Rough figures, taken from calculations and perturbed at random

formula	space group	system	functional	transition level above valence band (-2/-3) [eV]
monoclinic HfO2	P21/c	Sr on Hf's site next to Ta on Hf's site	approximate HSE	5.71